Rough figures, taken from calculations and perturbed at random

compound  symmetry  system  method  remark  result
theta-Al$_{2}$O$_{3}$  -  H$_\text{i}$-V$_\text{Al}$ associate  approximate hybrid DFT (HSE06)  -  trap level E$_{t}$ − E$_{v}$ (+/0) 0.82 eV
baddeleyite-type HfO$_{2}$  -  Cu$_\text{i}$-S$_\text{O}$ associate  approximate hybrid DFT (HSE06)  a level of S_O–Cu_i may be missing  trap depth E$_{c}$ − E$_{t}$ (+/-) 1.15 eV
3C-SiC  -  V$_\text{Si}$-P$_\text{Si}$ associate  approximate hybrid DFT (HSE06)  P_Si–v_Si can rearrange into a lower defect; v_Si can rearrange into a lower defect  binding energy for E$_{F}$ at midgap (positive = bound) 0.44 eV
monoclinic HfZrO$_{4}$  Pc  O$_\text{i}$-F$_\text{O}$ associate, an ordered alloy  approximate hybrid DFT (HSE06)  the host may rearrange around F_O–O_i(+2); the host may rearrange around O_i(+2)  binding energy for Fermi level at the host's own trapped hole's level (positive = bound) -0.79 eV
GaN  -  V$_\text{Ga}$-P$_\text{N}$ associate  approximate hybrid DFT (HSE06)  P_N–v_Ga(0) can rearrange into a lower defect; P_N–v_Ga can rearrange into a lower defect  trap level E$_{t}$ − E$_{v}$ (0/-) 1.61 eV